ZnZrN2 (space group I-42d) by ML-DFT-HSE06 → optical birefringence 0.065
Sc6V3Ag2GeTe13S2 (space group Imm2) by ML-DFT-HSE06 → optical birefringence 0.129
copper vanadium oxide Cu2V2O7 (space group Ima2, orthorhombic) by ML-r2SCAN, of the electrons alone, at long wavelengths → optical birefringence 0.241
strontium lutetium oxide Sr3Lu2O6 (space group I4/mmm, tetragonal) by ML-DFT-r2SCAN → optical birefringence 0.042